1. monolayer GaS on MoSi2(110): ML-r2SCAN+rVV10 with HSE06 band edges (remark: this method failed a lab check) n-type barrier height 0.54 eV
2. Ru (0001)–single-layer arsenene interface: ML-r2SCAN+rVV10 with HSE06 band edges (remark: this method failed a lab check) n-type barrier height 0.86 eV
3. monolayer MoS2 on NbSe2: ML-r2SCAN+rVV10 with HSE06 band edges (remark: this method failed a lab check) n-type barrier height 1.42 eV
4. Ni (111)–single-layer WSe2 interface: ML-r2SCAN+rVV10 with HSE06 band edges (remark: this method failed a lab check) n-type barrier height 0.83 eV
5. NbSe2–single-layer MoSe2 interface: ML-r2SCAN+rVV10 with HSE06 band edges (remark: this method failed a lab check) n-type barrier height 1.63 eV
6. Zn (10-10)–single-layer Bi2Se3 interface: ML-r2SCAN+rVV10 with HSE06 band edges (remark: this method failed a lab check) n-type barrier height -0.78 eV
7. monolayer WS2 on Ti2CCl2: ML-r2SCAN+rVV10 with HSE06 band edges (remark: this method failed a lab check) n-type barrier height 0.94 eV
8. Ca2N–single-layer PdSe2 interface: ML-r2SCAN+rVV10 with HSE06 band edges (remark: this method failed a lab check) n-type barrier height 0.94 eV
9. Mo (110)–single-layer GaS interface: ML-r2SCAN+rVV10 with HSE06 band edges (remark: this method failed a lab check) n-type barrier height 0.82 eV
10. Bi (01-12)–single-layer InSe interface: ML-r2SCAN+rVV10 with HSE06 band edges (remark: this method failed a lab check) n-type barrier height 0.22 eV
11. ZrC (100)–single-layer ZrS2 interface: ML-r2SCAN+rVV10 with HSE06 band edges (remark: this method failed a lab check) n-type barrier height 0.27 eV
12. Ir (110)–single-layer HfS2 interface: ML-r2SCAN+rVV10 with HSE06 band edges (remark: this method failed a lab check) n-type barrier height 0.60 eV
13. Ta2Se–single-layer GaSe interface: ML-r2SCAN+rVV10 with HSE06 band edges (remark: this method failed a lab check) n-type barrier height 0.50 eV
14. monolayer PtTe2 on NiTe2: ML-r2SCAN+rVV10 with HSE06 band edges (remark: this method failed a lab check) n-type barrier height 0.63 eV
15. monolayer MoSSe (S side down) on RhTe2: ML-r2SCAN+rVV10 with HSE06 band edges (remark: this method failed a lab check) n-type barrier height 0.59 eV
16. monolayer HfSe2 on Hf(0001): ML-r2SCAN+rVV10 with HSE06 band edges (remark: this method failed a lab check) n-type barrier height 0.22 eV
17. monolayer HfSe2 on Ir(111): ML-r2SCAN+rVV10 with HSE06 band edges (remark: this method failed a lab check) n-type barrier height 0.43 eV
18. monolayer PtS2 on Pt3Sn(111): ML-r2SCAN+rVV10 with HSE06 band edges (remark: this method failed a lab check) n-type barrier height 1.05 eV
19. In (101)–single-layer PtTe2 interface: ML-r2SCAN+rVV10 with HSE06 band edges (remark: this method failed a lab check) n-type barrier height 0.60 eV
20. monolayer WSSe (Se side down) on PdTe2: ML-r2SCAN+rVV10 with HSE06 band edges (remark: this method failed a lab check) n-type barrier height 1.37 eV
21. Re (0001)–single-layer antimonene interface: ML-r2SCAN+rVV10 with HSE06 band edges (remark: this method failed a lab check) n-type barrier height 0.76 eV
22. monolayer ZrS2 on PtTe: ML-r2SCAN+rVV10 with HSE06 band edges (remark: this method failed a lab check) n-type barrier height 0.29 eV
23. Cu3Au (111)–single-layer Bi2Se3 interface: ML-r2SCAN+rVV10 with HSE06 band edges (remark: this method failed a lab check) n-type barrier height -0.84 eV
24. monolayer phosphorene on Pd(111): ML-r2SCAN+rVV10 with HSE06 band edges (remark: this method failed a lab check) n-type barrier height 0.50 eV
25. PtTe–single-layer arsenene interface: ML-r2SCAN+rVV10 with HSE06 band edges (remark: this method failed a lab check) n-type barrier height 1.10 eV
26. monolayer WSSe (Se side down) on Hf(10-10): ML-r2SCAN+rVV10 with HSE06 band edges (remark: this method failed a lab check) n-type barrier height 0.78 eV
27. Hf (0001)–single-layer MoSi2N4 interface: ML-r2SCAN+rVV10 with HSE06 band edges (remark: this method failed a lab check) n-type barrier height 0.14 eV
28. Zn (10-10)–single-layer PbI2 interface: ML-r2SCAN+rVV10 with HSE06 band edges (remark: this method failed a lab check) n-type barrier height 0.01 eV
29. TiN (110)–single-layer WSe2 interface: ML-r2SCAN+rVV10 with HSE06 band edges (remark: this method failed a lab check) n-type barrier height 0.41 eV
30. Tl (10-10)–single-layer BiOBr interface: ML-r2SCAN+rVV10 with HSE06 band edges (remark: this method failed a lab check) n-type barrier height -0.48 eV
31. monolayer MoSe2 on Ti3C2Cl2: ML-r2SCAN+rVV10 with HSE06 band edges (remark: this method failed a lab check) n-type barrier height 0.82 eV
32. Sn (100)–single-layer Bi2Te3 interface: ML-r2SCAN+rVV10 with HSE06 band edges (remark: this method failed a lab check) n-type barrier height -0.65 eV